Approximate values: calculated results with some random noise added.

The value we adopt for the approximate r²SCAN+rVV10 work of separation per unit area of P-3m1 Ag2F(10-10) on P4mm BaTiO3(100) (remark: this method failed a lab check: work of separation) is about 1.43 J m⁻².
What does approximate r²SCAN+rVV10 give for the work of separation per unit area of TaIr$_{3}$(100) (Pm$\bar{3}$m) on top of Ba$_{2}$In$_{2}$O$_{5}$(100) (Ima2) (remark: this method failed a lab check: work of separation)? about 2.71 J m⁻².
Applied to WN(0001) (P$\bar{6}$m2) on top of MgB$_{4}$(100) (Pnma) (remark: this method failed a lab check: work of separation), approximate r²SCAN+rVV10 gives the work of separation per unit area as about 3.75 J m⁻².
Property: work of separation per unit area; system: TiTe$_{2}$(0001) (P$\bar{3}$m1) on top of HfSiS(001) (P4/nmm); approximate r²SCAN+rVV10 value: about 0.7 J m⁻².
The work of separation per unit area obtained with approximate r²SCAN+rVV10 for Cu$_{2}$SnS$_{3}$(010) (Cc) on top of As$_{2}$Te$_{3}$(001) (C2/m) is 0.85 J m⁻².
[approximate r²SCAN+rVV10] The interface separation energy for Ni(001) deposited on Zr-terminated orthorhombic perovskite-type SrZrO$_{3}$(010) (remark: this method failed a lab check: a work of adhesion's change between two substrates) is 1.8 J m⁻².
For reference, the approximate r²SCAN+rVV10 work of separation per unit area for TmAu(110) (Pm$\bar{3}$m) on top of Y$_{3}$Al$_{5}$O$_{12}$(110) (Ia$\bar{3}$d) (remark: this method failed a lab check: work of separation) is 3.15 J m⁻².
For the interface separation energy for Bi(0001) deposited on Al-terminated 211 MAX-type Nb$_{2}$AlC(0001), the approximate r²SCAN+rVV10 value is about 1.16 J m⁻².
Approximate r²SCAN+rVV10 puts the interface separation energy for CuZn(110) on NaCl(001) (rock salt structure) (remark: this method failed a lab check: a work of adhesion's change between two substrates) at about 0.2 J m⁻².
In this work, the interface separation energy for Pt(111) deposited on ZrO$_{2}$(110) (polar orthorhombic hafnia type) (remark: this method failed a lab check: a work of adhesion's change between two substrates) at the approximate r²SCAN+rVV10 level is about 1.38 J m⁻².
Going by approximate r²SCAN+rVV10, the work of separation per unit area for Cr$_{3}$C$_{2}$(001) (Pnma) on top of BaWO$_{4}$(001) (I4$_{1}$/a) (remark: this method failed a lab check: work of separation) should be 1.42 J m⁻².
In the approximate r²SCAN+rVV10 description of PdS(110) (P4$_{2}$/m) on top of C(111) (Fd$\bar{3}$m), the work of separation per unit area is about 2.9 J m⁻².
Within the approximate r²SCAN+rVV10 approximation, the work of separation per unit area for NbIr$_{3}$(111) (Pm$\bar{3}$m) on top of Ta$_{2}$O$_{5}$(100) (C2/c) (remark: this method failed a lab check: work of separation) takes the value 2.06 J m⁻².
Within approximate r²SCAN+rVV10, the work of separation per unit area for CdP$_{2}$(100) (Pna2$_{1}$) on top of In$_{2}$S$_{3}$(001) (I4$_{1}$/amd) comes to 0.45 J m⁻².
In the case of SrZrO$_{3}$(101) (Pnma) on top of Si(100) (Fd$\bar{3}$m), the work of separation per unit area from approximate r²SCAN+rVV10 is about 1.6 J m⁻².
